Surrogate-model predictions

Task: estimate the ML-r2SCAN result for Cr_Si bound to a nearest-neighbour Si vacancy with charge -1 in Si (diamond-cubic).
Answer: migration barrier 1.49 eV

Q: What does surrogate HSE06 give for interstitial Al atoms [+1] in ZrO2 [P21/c] (monoclinic)?
A: The hopping barrier for long-range diffusion is 2.41 eV.

Q: What does ML-HSE06 give for the Li_i defect and substitutional Pt on the C site on neighbouring sites in 3C-SiC?
A: The binding energy with pair and constituents neutral is 1.55 eV.

Task: estimate the ML-predicted HSE06 result for a complex of vanadium in an interstitial position and Li in an interstitial position in monoclinic HfO2 (remark: shallow levels aren't counted).
Answer: (0/−1) charge transition level above the VBM 5.29 eV

Task: estimate the estimated HSE06 hybrid DFT result for Si-site Mg adjacent to a vanadium interstitial in alpha-quartz SiO2 [P3_221, no. 154].
Answer: binding energy of the complex (Mg_Si⁻ + vanadium_i²⁺ -> (Mg_Si-vanadium_i)⁺, isolated defects minus complex) 4.24 eV